Approximate values from a learned model for possibly hypothetical materials (not first-principles results).

Q: What does ML-DFT-HSE06 give for monoclinic potassium lanthanum uranium sulfide (K2La2US6) (C2/m, No. 12)?
A: The predicted VBM–CBM gap is 2.8 eV.

Q: What does ML-DFT-HSE06 give for BaLa2Si3O10 (P21/m)?
A: The predicted VBM–CBM gap is 6.8 eV.

Q: What does ML-r²SCAN+rVV10 give for monoclinic As3Hg2P12Tl3 (C2/m, No. 12)?
A: The predicted VBM–CBM gap is 1.0 eV.

Task: estimate the ML-r²SCAN+rVV10 result for rhombohedral As2Ca4Se (R-3m, No. 166).
Answer: shear modulus 21 GPa